Estimated by a model fitted to DFT

{"formula": "hexagonal AlB₂(10-12)/cubic NiAl(110) junction", "xc": "ML-estimated r2SCAN+rVV10", "work of separation [J/m^2]": 2.68}
{"formula": "cubic PbTiO₃(100)/PbFCl-type LaSF(001) junction", "xc": "ML-estimated r2SCAN+rVV10", "work of separation [J/m^2]": 1.15}
{"formula": "cubic Ir(111)/rock-salt KI(110) junction", "xc": "ML-estimated r2SCAN+rVV10", "remark": "this method failed a lab check: work of separation", "work of separation [J/m^2]": 0.75}
{"formula": "hexagonal Mg(10-11)/tetragonal Sn(110) junction", "xc": "ML-estimated r2SCAN+rVV10", "work of separation [J/m^2]": 1.43}
{"formula": "P6/mmm AlB2(10-12) on I4/mmm Ba2SnO4(001)", "xc": "ML-estimated r2SCAN+rVV10", "remark": "this method failed a lab check: work of separation", "work of separation [J/m^2]": 1.57}
{"formula": "ilmenite-type CaSnO₃(10-14)/tetragonal CuAlSe₂(110) junction", "xc": "ML-estimated r2SCAN+rVV10", "work of separation [J/m^2]": 1.35}
{"formula": "tetragonal ZrAl₃(101)/TaN(11-20) [P-62m] junction", "xc": "ML-estimated r2SCAN+rVV10", "work of separation [J/m^2]": 2.74}
{"formula": "α-V₂C(010)/fluorite-type PtIn₂(111) junction", "xc": "ML-estimated r2SCAN+rVV10", "work of separation [J/m^2]": 2.46}
{"formula": "tetragonal CaO₂(001)/cubic Li₃Sb(100) junction", "xc": "ML-estimated r2SCAN+rVV10", "work of separation [J/m^2]": 1.09}
{"formula": "orthorhombic CrB(010)/tetragonal AgLaOS(001) junction", "xc": "ML-estimated r2SCAN+rVV10", "remark": "this method failed a lab check: work of separation", "work of separation [J/m^2]": 2.3}
{"formula": "monoclinic TaAs₂(20-1)/orthorhombic Hf₃AlN(010) junction", "xc": "ML-estimated r2SCAN+rVV10", "work of separation [J/m^2]": 3.78}
{"formula": "Fd-3m LaMg2(110) on Fm-3m TiC(100)", "xc": "ML-estimated r2SCAN+rVV10", "work of separation [J/m^2]": 2.15}
{"formula": "P21/c LaVO4(010) on I-42d CdSiAs2(110)", "xc": "ML-estimated r2SCAN+rVV10", "work of separation [J/m^2]": 0.93}
{"formula": "fcc Cu(111)/rhombohedral Sr₂NBr(0001) junction", "xc": "ML-estimated r2SCAN+rVV10", "remark": "this method failed a lab check: work of separation", "work of separation [J/m^2]": 0.4}
{"formula": "hexagonal Ta₂GaC(0001)/rhombohedral Bi(0001) junction", "xc": "ML-estimated r2SCAN+rVV10", "work of separation [J/m^2]": 1.58}
{"formula": "hexagonal Be(10-10)/FeB-type ZrGe(001) junction", "xc": "ML-estimated r2SCAN+rVV10", "work of separation [J/m^2]": 2.5}